Gd and W on each other's sites in Gd6WO12 (R-3, rhombohedral) (charge: 0) was studied in ML-r2SCAN meta-GGA, where its close anti-site pair energy equals 1.88 eV.
Within ML-r²SCAN+rVV10, Mg and Ti on each other's sites in LuMgTiH7 (P3m1) (charge: 0) is found to have a close anti-site pair energy of 0.91 eV.
Within ML-r2SCAN meta-GGA, Mg and La on each other's sites in LaMg6Al6Sn3P15 (P42/nmc) (charge: 0) is found to have a close anti-site pair energy of 1.50 eV.
Ni and S on each other's sites in Ni2S3 (P2_1/m, monoclinic) (charge: 0) was studied in ML-r2SCAN meta-GGA, where its close anti-site pair energy equals 3.11 eV.